Formula, Space group, Theory, ε_1 at 633 nm
Hf2BiGe, Fd-3m, ML-DFT (r2SCAN), 8.9
Mg16TiNbBi4, P4/m, ML-DFT (r2SCAN), -1.2
La2ScMg3, P3, ML-DFT (r2SCAN), -9.2
TiGaNi2, P4/mmm, ML-DFT (r2SCAN), 6.1